Estimates from a network trained on simulations for known or invented materials (not calculations)

With ML-r2SCAN meta-GGA, we obtain for Bi2CaPtO6 (P21/c) (at 300 K) a kL (no isotope scattering) of 3.18 W m⁻¹ K⁻¹.
Calculations on rhombohedral TaCdF6 (R-3) (absolute temperature 300 K) with ML-r2SCAN+U yield a kL (no isotope scattering) of 1.14 W m⁻¹ K⁻¹.
Calculations on triclinic Mg2TeBr2 (P1) with ML-r2SCAN+rVV10 yield a direction-averaged phonon thermal conductivity of the isotopically pure crystal at 300 K from the Boltzmann transport equation with r2SCAN of 1.48 W m⁻¹ K⁻¹.
Calculations on Sr5ZnMoO9 (Fm-3m) (at 300 K) with ML-r2SCAN meta-GGA yield a kL (no isotope scattering) of 2.03 W m⁻¹ K⁻¹.
With ML-r2SCAN meta-GGA, we obtain for monoclinic AsS2 (P21) (absolute temperature 300 K) a kL (no isotope scattering) of 1.46 W m⁻¹ K⁻¹.
With ML-r2SCAN meta-GGA, we obtain for orthorhombic TiSc2O5 (Cmc21) (absolute temperature 300 K) a kL (no isotope scattering) of 8.6 W m⁻¹ K⁻¹.
With ML-r2SCAN+D4, we obtain for orthorhombic CuY3Te5 (Pbam) a direction-averaged phonon thermal conductivity of the isotopically pure crystal at 300 K from the Boltzmann transport equation with r2SCAN of 1.30 W m⁻¹ K⁻¹.
Calculations on orthorhombic WFe2O6 (Pccn) with ML-r2SCAN meta-GGA yield a direction-averaged phonon thermal conductivity of the isotopically pure crystal at 300 K from the Boltzmann transport equation with r2SCAN of 5.2 W m⁻¹ K⁻¹.
With ML-r2SCAN meta-GGA, we obtain for monoclinic Ag7Ga7Cd8Se22 (Cm) a direction-averaged phonon thermal conductivity of the isotopically pure crystal at 300 K from the Boltzmann transport equation with r2SCAN of 0.68 W m⁻¹ K⁻¹.
With ML-r2SCAN+rVV10, we obtain for rhombohedral tin sesquioxide (R-3) (absolute temperature 300 K) a kL (no isotope scattering) of 18.7 W m⁻¹ K⁻¹.
With ML-r2SCAN meta-GGA, we obtain for orthorhombic GaBaNaTe3 (Cmm2) a direction-averaged phonon thermal conductivity of the isotopically pure crystal at 300 K from the Boltzmann transport equation with r2SCAN of 0.67 W m⁻¹ K⁻¹.
With ML-r2SCAN+rVV10, we obtain for monoclinic In4Sb2S9 (P21/m) (absolute temperature 300 K) a kL (no isotope scattering) of 1.01 W m⁻¹ K⁻¹.